Predictions of a model fitted to DFT for possibly hypothetical materials (not calculations):

Hf2In2Ta3 [R-3m]; ML-r2SCAN; interband imaginary permittivity ε″ at 1 eV: 37
CTe5V4 [C2/m]; ML-r2SCAN+rVV10; interband imaginary permittivity ε″ at 1 eV: 19
PdCu [P4/mmm]; ML-r2SCAN; interband imaginary permittivity ε″ at 1 eV: 23
Ni2RhTi2 [P4/mbm]; ML-r2SCAN; interband imaginary permittivity ε″ at 1 eV: 39
NiRu2Si [P4/mmm]; ML-r2SCAN; interband imaginary permittivity ε″ at 1 eV: 43
Sr2NIn3 [P63/mmc]; ML-r2SCAN; interband imaginary permittivity ε″ at 1 eV: 22
Au2Ir3Si [Cmmm]; ML-r2SCAN; interband imaginary permittivity ε″ at 1 eV: 35
OsPPt5 [P4/mmm]; ML-r2SCAN; interband imaginary permittivity ε″ at 1 eV: 43
As2Ge2Yb [P-3m1]; ML-r2SCAN; interband imaginary permittivity ε″ at 1 eV: 12
LaPt4Sn12 [Im-3]; ML-r2SCAN; interband imaginary permittivity ε″ at 1 eV: 41
Cu3Ga4Y2 [P-1]; ML-r2SCAN; interband imaginary permittivity ε″ at 1 eV: 36
Zr2ZnSi2NiIr4 [P4mm]; ML-r2SCAN; interband imaginary permittivity ε″ at 1 eV: 30